Task: estimate the ML-HSE06 result for a substitutional Li impurity at the Mg site (LiMg) in MgCd4Te5 in I-4m2 (remark: further charges may be stable).
Answer: (+/0) donor level above the valence band 0.04 eV

Task: estimate the ML-r2SCAN with HSE06 band edges result for a substitutional Hf impurity at the Sc site (HfSc) in scandium disilicate (Sc2Si2O7) in Fd-3m (remark: further charges may be stable).
Answer: (+/0) donor level above the valence band 4.85 eV

Task: estimate the ML-DD-RSH-CAM result for a substitutional Sb impurity at the Sn site (SbSn) in magnesium tin nitride (MgSnN2) in Pna2_1 (remark: further charges may be stable).
Answer: (+/0) donor level above the valence band 2.70 eV

Q: What does ML-r2SCAN with HSE06 band edges give for Bi on Li's site in LiBiSe2 in R-3m (remark: further charges may be stable)?
A: The (+/0) donor level above the valence band is 1.51 eV.

Q: What does ML-r2SCAN with HSE06 band edges give for Ni on N's site in CaLaNpN4 in P21/m (remark: further charges may be stable)?
A: The (+/0) donor level above the valence band is 0.98 eV.

Task: estimate the ML-r2SCAN with HSE06 band edges result for a vacancy on the O sublattice (VO) in Li4WO5 in P-1 (remark: further charges may be stable).
Answer: (+/0) donor level above the valence band 4.31 eV

Q: What does ML-HSE06 give for a substitutional C impurity at the O site (CO) in Ba2InGaO5 in Imma (remark: further charges may be stable)?
A: The (+/0) donor level above the valence band is 1.64 eV.

Q: What does ML-HSE06 give for a substitutional Rh impurity at the S site (RhS) in WMoS4 in Amm2 (remark: further charges may be stable)?
A: The (+/0) donor level above the valence band is 0.15 eV.

Q: What does ML-HSE06 give for a substitutional N impurity at the S site (NS) in TbSF in P4/nmm (remark: further charges may be stable; 4f levels left out)?
A: The (+/0) donor level above the valence band is 0.67 eV.

Task: estimate the ML-r2SCAN with HSE06 band edges result for a N-on-Ga antisite (NGa) in InGaN2 in I-42d (remark: further charges may be stable).
Answer: (+/0) donor level above the valence band 1.43 eV

Task: estimate the ML-HSE06 result for interstitial Mg in NaMgSb in P4/nmm (remark: further charges may be stable).
Answer: (+/0) donor level above the valence band 1.36 eV

Task: estimate the ML-r2SCAN with HSE06 band edges result for a substitutional Pd impurity at the Ti site (PdTi) in CaTi2O5 in Pbam (remark: further charges may be stable).
Answer: (+/0) donor level above the valence band 1.28 eV

Task: estimate the ML-r2SCAN with HSE06 band edges result for a substitutional Cl impurity at the O site (ClO) in triclinic silver dimolybdate (remark: further charges may be stable).
Answer: (+/0) donor level above the valence band 2.08 eV

Q: What does ML-r²SCAN give for a substitutional Ag impurity at the Ni site (AgNi) in nickel(II) sulfide (NiS) in P3m1 (remark: further charges may be stable)?
A: The (+/0) donor level above the valence band is 0.30 eV.

Q: What does ML-HSE06 give for a substitutional I impurity at the Si site (ISi) in chromium disilicide (CrSi2) in P6_222 (remark: further charges may be stable)?
A: The (+/0) donor level above the valence band is 0.83 eV.

Q: What does ML-r2SCAN with HSE06 band edges give for Sn on Al's site in CuAlO2 in P63/mmc (remark: further charges may be stable)?
A: The (+/0) donor level above the valence band is 2.67 eV.

Task: estimate the ML-HSE06 result for a substitutional F impurity at the O site (FO) in NaHgPO4 in Cmcm (remark: further charges may be stable).
Answer: (+/0) donor level above the valence band 2.77 eV

Task: estimate the ML-r2SCAN with HSE06 band edges result for Pt on Y's site in YF3 in P63/m (remark: further charges may be stable).
Answer: (+/0) donor level above the valence band 3.22 eV

Task: estimate the ML-HSE06 result for a substitutional Zr impurity at the La site (ZrLa) in La2CuAlSe5 in Cmc2_1 (remark: further charges may be stable).
Answer: (+/0) donor level above the valence band 1.32 eV

Q: What does ML-r2SCAN with HSE06 band edges give for Sr on Ag's site in AgBi3O2(PO4)2 in P1 (remark: further charges may be stable)?
A: The (+/0) donor level above the valence band is 3.00 eV.

Q: What does ML-HSE06 give for a substitutional vanadium impurity at the Pd site in Ni2PdO4 in Pbam (remark: further charges may be stable)?
A: The (+/0) donor level above the valence band is 0.93 eV.

Task: estimate the ML-HSE06 result for a substitutional Al impurity at the Ag site (AlAg) in AgInTeSe in Cc (remark: further charges may be stable).
Answer: (+/0) donor level above the valence band 0.91 eV

Q: What does ML-HSE06 give for Ti on Al's site in AgAlO2 in R-3m (remark: further charges may be stable)?
A: The (+/0) donor level above the valence band is 2.17 eV.

Task: estimate the ML-HSE06 result for N on Ge's site in BaCaGe in Pnma (remark: further charges may be stable).
Answer: (+/0) donor level above the valence band 0.53 eV